Formula; Space group; Functional; Remark; Result
Ba2Ra2As2O; P21; ML-r²SCAN+rVV10; -; K_0 35.2 GPa
amorphous SiO0.8N0.8/monolayer WSe2 interface; -; ML-r²SCAN with hybrid band edges; "a learned potential made the glass; this method failed a lab check"; conduction band offset (insulator relative to the semiconductor) 1.75 eV
Cs3KRb2As2; P3m1, trigonal; ML-r²SCAN+rVV10; -; effective hole mass 2.58 m_e
Si0.8125Ge0.1875/GaAs0.6875P0.3125 heterojunction on Si0.78125Ge0.21875(001); -; ML-HSE06 + SOC; this method failed a lab check; CBO (second layer relative to the first layer) 0.45 eV